Learned estimates of DFT results for possibly hypothetical materials.

With ML-r2SCAN+rVV10, we obtain for AlSeTe3 in bilayer form (remark: this method failed a lab check) a work of separation W_sep of 0.299 J/m^2. With ML-r2SCAN+rVV10, we obtain for bilayer SrTe3 (remark: this method failed a lab check) a work of separation W_sep of 0.357 J/m^2.